At the ML-r2SCAN+U level, cubic manganese neptunium fluoride MnNpF6 (Fm-3m, #225) shows an energy of formation of -3.57 eV per atom.

According to ML-r2SCAN meta-GGA, non-crystalline Si-Mg-O-N (cation ratio Si:Mg = 91:9, N/(N+O) = 0.43) (remark: a learned potential made the glass) has a static dielectric constant of 6.44.

At the ML-r2SCAN with hybrid band edges level, the amorphous Ti0.7Hf0.3O2/monolayer molybdenum disulfide interface (remark: a learned potential made the glass; this method failed a lab check) shows an electron barrier of 0.78 eV.

According to ML-r2SCAN meta-GGA, monoclinic Ag5VGeO7 (C2/m, #12) has an electronic permittivity of 6.74.

At the ML-r2SCAN meta-GGA level, hexagonal intermetallic RbNa2 (P63/mmc, #194) shows a resistivity at 300 K of 17.2 μΩ cm.

At the ML-r2SCAN+rVV10 level, K3NaTl2I6 (C2/m) (at 300 K) shows an isotopically pure lattice thermal conductivity of 0.44 W/(m K).

According to ML-HSE06 hybrid DFT, non-crystalline Ti0.73Mg0.27Ox (remark: a learned potential made the glass) has a predicted gap with tail states of 3.95 eV.

At the ML model of a dielectric-dependent hybrid with spin–orbit coupling level, the BaHf0.25Ti0.75O3/potassium tantalate heterojunction (substrate: SrTiO3(001)) (remark: this method failed a lab check) shows a hole barrier from the first layer into the second of 0.29 eV.